Approximate values: calculated results with some random noise added.

Note that the approximate r2SCAN transition level above valence band (+2/0) for a vacancy of N next to interstitial H in wurtzite AlN (P63mc) (remark: the atom fills the vacancy) is 2.4 eV.
Evaluating the energy relative to the main interface site (in place of Ga, in the interior of GaN) for Mn in place of Al or Ga at the interface of Al0.25Ga0.75N on GaN(0001) (2.85×10¹⁴ per cm²) with approximate HSE06 gives about 0.02 eV.
According to approximate r2SCAN (VASP, relaxed), the segregation energy from the bulk for interstitial B in an amorphous Pt0.50Si0.50 contact film on Si (site 1, coordinated to 2 Pt, sample 3) equals 0.1 eV.
Method: approximate HSE06; property: binding energy (positive if they attract) (between neutral defects); structure: O on P's site next to Sn on In's site in zinc-blende InP (F-43m); value: 0.60 eV.
For a system consisting of a nearest-neighbor As(Ge)–H(i) pair in germanium-I, the approximate HSE06 binding energy (positive if they attract) (between neutral defects) is 1.9 eV.
Approximate r2SCAN transition level above valence band (+1/0) for a nearest-neighbor C(Ga)–P(N) pair in wurtzite gallium(III) nitride (remark: C_Ga–P_N(+1) can rearrange into a lower defect; C_Ga–P_N can rearrange into a lower defect; at or just beyond a band edge in HSE06): 2.34 eV.
System: vacancy-mediated S diffusion on the O sublattice in SnO2 (stannic oxide) (P42/mnm, rutile, charge state +2); functional: approximate HSE06; migration barrier (along [0 0 1]): about 1.82 eV.
We report the approximate HSE06 + spin-orbit coupling electron barrier from the first layer into the second for the GaAs/Al0.875Ga0.125P0.8125Sb0.1875 interface on GaAs(001) as about -0.19 eV.
Next is a nearest-neighbor Al(Si)–Vac(O) pair in hafnon (hafnium orthosilicate), where approximate HSE06 puts the transition level below conduction band (-2/-3) at 0.1 eV.
If you need the top of the highest hop in which the guest moves for vacancy-mediated N diffusion on the S sublattice in WS2 (tungsten disulphide) (P63/mmc, bulk 2H, charge state +1), approximate r2SCAN gives about 3.4 eV.
This section concerns 1L-Mo0.75W0.25Te2/1L-GaS (remark: this method failed a lab check: barrier for holes), whose hole barrier from the lower sheet into the upper in approximate r2SCAN+rVV10 with HSE06 band edges is -1.7 eV.
For a nearest-neighbor O(N)–H(i) pair in beta-silicon nitride (remark: the host may rearrange around O_N–H_i(0); the host may rearrange around O_N(0)), approximate HSE06 gives the binding energy (positive if they attract) (between neutral defects) as 3.82 eV.
The approximate HSE06 number for the binding energy (positive if they attract) (Fermi level at mid-gap) of Sr on Hf's site next to Y on Hf's site in HfO2 (Pca21) is -0.5 eV.
What does approximate r2SCAN with HSE06 band edges give for the electron barrier of the Rh/Si(001) metal-semiconductor junction? about 0.7 eV.
Next is H as an interstitial at the interface of AlAs on GaAs(001) (1.56×10¹⁴ per cm²) (remark: a nearly equal site gives another shift), where approximate HSE06 puts the segregation energy (from the interior of GaAs) at about -0.02 eV.
